Estimated by a model fitted to DFT

We ran estimated HSE06 on the Ag_Ga-N_As complex in zinc-blende GaAs and found that its neutral binding energy is 0.47 eV. When W at an Al site beside a S_O substitution in theta-Al2O3 (C2/m) is calculated with ML-HSE06, the reaction energy gain for S_O(0) + W_Al(0) → S_O–W_Al(0) is 0.6 eV. We ran estimated HSE06 on O on N's site next to P on Ga's site in wurtzite GaN (P63mc) and found that its equilibrium binding energy at mid-gap is -1.45 eV. We ran ML-predicted HSE06 on substitutional Si on the Hf site and the Br_O substitutional defect on neighbouring sites in monoclinic HfO2 and found that its complex binding energy with E_F at the host's own trapped hole's level is 1.27 eV. When the K-on-Si substitution in the first coordination shell of an interstitial Cu atom in diamond cubic Si is calculated with ML-estimated HSE06, the binding energy (positive if they attract) (K_Si(-2) + Cu_i(+1) → K_Si–Cu_i(-1)) is 1.36 eV. When one Se atom in place of a host O atom next to the O_i defect in α-quartz SiO2 is calculated with ML-HSE06, the binding energy of the neutral pair is 2.48 eV. We ran surrogate HSE06 on F on O's site next to interstitial Ni in baddeleyite (ZrO2) and found that its binding energy of the 0 complex is 0.47 eV. We ran ML-predicted HSE06 on a Mn_Al substitution paired with interstitial O in wurtzite AlN (P63mc) and found that its binding energy (positive if they attract) (between neutral defects) is 0.86 eV. When P substituting for Si paired with Te on the C site in 4H-SiC is calculated with ML-predicted HSE06, the binding energy (attraction positive) for P_Si(+1) + Te_C(0) → P_Si–Te_C(+1) is 0.85 eV. When the Fe_Hf-V_Si complex in hafnon, HfSiO4 is calculated with surrogate HSE06, the fixed-charge binding energy (q = 0) is 0.71 eV. We ran ML-HSE06 on the first-neighbour pair formed by substitutional Sn on the Ga site and Ca occupying one Ga site in zinc-blende GaSb and found that its binding energy with the Fermi level at the valence band's top is 0.2 eV. We ran ML-estimated HSE06 on a Ca atom occupying a B site next to a Ti_B substitution in BN (F-43m) and found that its binding energy for Ca_B(+1) + Ti_B(+1) → Ca_B–Ti_B(+2) is 0.37 eV.